Predictions of a model fitted to DFT (not first-principles results).

| crystal | space group | case | theory | remark | result |
|---|---|---|---|---|---|
| cadmium aluminum selenide | I4̄, No. 82 | V_Se center, in the growth that favours it most | ML-r2SCAN+rVV10 with HSE06 band edges | further charges may be stable | ΔE_f(q = 0) with the Fermi energy at the VBM 1.91 eV |
| Al₀.₁₈₇₅Ga₀.₈₁₂₅As/Al₀.₅₆₂₅Ga₀.₄₃₇₅As₀.₆₂₅P₀.₃₇₅ heterostructure (substrate: GaAs₀.₁₂₅P₀.₈₇₅(001)) | - | - | ML-HSE06 + SOC | - | estimated band gap of Al₀.₁₈₇₅Ga₀.₈₁₂₅As 1.60 eV |
| glassy Sn₄₅Ga₂₈P₂₇ (at.%) | - | - | ML-r2SCAN+rVV10 | a learned potential made the glass | mean bond length ⟨d⟩ 2.638 Å |
| Cu6AuIn | P-6m2 | - | ML-DFT-r2SCAN | - | imaginary part of the dielectric constant due to interband transitions at 1.5 eV 12.8 |